Estimates, from a fitted model

Columns: ML-estimated band gap [eV]; ML-estimated thermal conductivity [W/(m K)]; ML-estimated shear modulus [GPa]; ML-estimated Young's modulus [GPa]; ML-estimated characteristic Debye temperature [kelvin]
Gd0.2Ce0.8N = 0.94 4.55 78 190 387
Mg0.8Zn0.2AgAs = 0.53 1.11 29.4 76 246
MnZn(GeP2)2 = 1.34 9.1 37.7 100 372
Na0.5Si0.4Ge0.6Sn1.75S4 = 2.12 0.69 14.6 36 219
RbSe2 = 1.57 0.65 7.3 19 144
CdGa4As4S = 1.43 5.6 37.4 90 299
Ag7.92Li0.08SnSe6 = 0.81 0.263 12.7 34 153
BaAg2GeS0.8Se3.2 = 1.66 0.432 15.5 40 175
Cs2AgBiBr3.98I2.02 = 2.18 0.306 8.6 23 129
NaLiP4W4O23 = 3.73 2.53 40.2 100 400
Na0.03Li0.97F = 12.46 8.6 46.3 110 684
PdNF = 1.69 9.7 27.1 71 271
NaInGeS4 = 2.98 1.60 11.0 29 212
Cs2PdC1.8Se0.2 = 2.75 1.34 10.9 29 152
C9.75Cl2Cu3.25H20O5 = 3.58 1.58 9.1 24 310
Cs2Au4O3 = 2.37 0.88 8.5 23 112
Na3In0.97Ga0.03As2 (P21/c) = 0.96 1.40 16.0 39 241
Zr8H12Ag2HgN16 (P-1) = 2.42 2.64 43.6 110 395
Tm(CuSe)3 = 0.90 1.04 28.3 72 236
BaCu1.9SnAu0.1Se4 = 1.56 0.67 20.1 51 211
Cl1.2F2.8Ge = 6.76 1.79 5.9 15 174
BaGa2Te4 = 1.41 1.08 14.9 37 167
Na2.7K0.3BiO4 = 2.59 2.18 32.6 80 343
Cu2.1Au0.9NO0.396 = 1.21 3.13 27.3 71 217